# ML estimates for materials that may not exist (not calculations)

ML-HSE06 predicts that the (100) face of GeO6Se2 [No. 14] (from the bulk band edges) has an E_vac − E_VBM of 9.70 eV.